Learned estimates of DFT results for materials that may not exist (not calculations).

Task: estimate the ML-r2SCAN+rVV10 result for amorphous Si14Te86 (remark: a learned potential made the glass).
Answer: energy of formation from the elements 0.08 eV/atom

Q: What does ML-r2SCAN+rVV10 give for a-Si–Al–Sr–O–N (15 at.% Si, 13.7 at.% Al, 12.9 at.% Sr, 48.5 at.% O and 9.9 at.% N) (remark: a learned potential made the glass)?
A: The energy of formation from the elements is -2.86 eV/atom.

Q: What does ML-r2SCAN+rVV10 give for a-Ti12.1Nb12.1W5.3O70.5 (remark: a learned potential made the glass)?
A: The energy of formation from the elements is -2.87 eV/atom.

Task: estimate the ML-r2SCAN+rVV10 result for amorphous Si69Ca31 oxynitride with 31% N (remark: a learned potential made the glass).
Answer: energy of formation from the elements -2.50 eV/atom

Q: What does ML-r2SCAN+rVV10 give for a-Si21Al9.8Ti4.2O65 (remark: a learned potential made the glass)?
A: The energy of formation from the elements is -3.03 eV/atom.

Q: What does ML-r2SCAN+rVV10 give for a-GaGeSbTe (atomic ratio Ga:Ge:Sb:Te = 28:18:15:39) (remark: a learned potential made the glass)?
A: The energy of formation from the elements is -0.10 eV/atom.

Task: estimate the ML-r²SCAN result for FeBP amorphous alloy (atomic ratio Fe:B:P = 61:21:18) (remark: a learned potential made the glass).
Answer: energy of formation from the elements -0.08 eV/atom

Task: estimate the ML-r2SCAN+rVV10 result for a-Al11.1Ta10.8Nb9.8O68.3 (remark: a learned potential made the glass).
Answer: energy of formation from the elements -3.01 eV/atom

Task: estimate the ML-r2SCAN+rVV10 result for amorphous Hf58Ta42 oxide (remark: a learned potential made the glass).
Answer: energy of formation from the elements -3.42 eV/atom

Q: What does ML-r2SCAN+rVV10 give for a-Ge–O–N (40.6 at.% Ge, 16 at.% O and 43.4 at.% N) (remark: a learned potential made the glass)?
A: The energy of formation from the elements is -0.62 eV/atom.

Q: What does ML-r2SCAN+rVV10 give for a-GeTeS (atomic ratio Ge:Te:S = 26:30:44) (remark: a learned potential made the glass)?
A: The energy of formation from the elements is -0.15 eV/atom.

Q: What does ML-r2SCAN+rVV10 give for amorphous As47Te21Sn24S8 (remark: a learned potential made the glass)?
A: The energy of formation from the elements is 0.01 eV/atom.

Q: What does ML-r2SCAN+rVV10 give for a-B13.5Ge12.1Si10O64.4 (remark: a learned potential made the glass)?
A: The energy of formation from the elements is -2.36 eV/atom.

Task: estimate the ML-r2SCAN+rVV10 result for a-Sn25.9Si3Hf2.3W1.6O67.2 (remark: a learned potential made the glass).
Answer: energy of formation from the elements -1.98 eV/atom

Task: estimate the ML-r²SCAN result for CoZrCr amorphous alloy (atomic ratio Co:Zr:Cr = 81:16:3) (remark: a learned potential made the glass).
Answer: energy of formation from the elements 0.02 eV/atom

Task: estimate the ML-r2SCAN+rVV10 result for a-SiTeSe (atomic ratio Si:Te:Se = 41:24:35) (remark: a learned potential made the glass).
Answer: energy of formation from the elements -0.18 eV/atom

Task: estimate the ML-r2SCAN+rVV10 result for a-Sn25.1Zn9.1Hf2.2O63.6 (remark: a learned potential made the glass).
Answer: energy of formation from the elements -1.84 eV/atom

Task: estimate the ML-r2SCAN+rVV10 result for amorphous La63N37 at 3.098 g/cm³ (remark: a learned potential made the glass).
Answer: energy of formation from the elements -0.72 eV/atom

Task: estimate the ML-r2SCAN+rVV10 result for a-SnGeSb (atomic ratio Sn:Ge:Sb = 32:37:31) (remark: a learned potential made the glass).
Answer: energy of formation from the elements 0.15 eV/atom

Q: What does ML-r2SCAN+rVV10 give for a-Zr–Sc–La–O–N (18.5 at.% Zr, 12.3 at.% Sc, 10.3 at.% La, 35.4 at.% O and 23.6 at.% N) (remark: a learned potential made the glass)?
A: The energy of formation from the elements is -2.88 eV/atom.

Task: estimate the ML-r2SCAN+rVV10 result for amorphous B29La28Sc25P18 oxide (remark: a learned potential made the glass).
Answer: energy of formation from the elements -3.27 eV/atom

Task: estimate the ML-r2SCAN+rVV10 result for amorphous C53Si25H22 at 2.647 g/cm³ (remark: a learned potential made the glass).
Answer: energy of formation from the elements 0.27 eV/atom

Q: What does ML-r2SCAN+rVV10 give for amorphous Ta55H37Al8 oxide (remark: a learned potential made the glass)?
A: The energy of formation from the elements is -2.72 eV/atom.

Task: estimate the ML-r2SCAN+rVV10 result for a-TaGaAsSe (atomic ratio Ta:Ga:As:Se = 16:8:48:28) (remark: a learned potential made the glass).
Answer: energy of formation from the elements -0.32 eV/atom